Learned estimates of DFT results for materials that may not exist:

ML-HSE06 predicts that amorphous As-Te-Se-Ge (29 at.% Te, 27 at.% Se and 12 at.% Ge, balance As) (remark: a learned potential made the glass) has a predicted gap without tail states of 1.70 eV.